Neural-network predictions (not simulated directly).

ML-DFT (r2SCAN) gives LiBr (space group P63mc, #186) a high-frequency dielectric constant ε∞ (r2SCAN) of 2.66.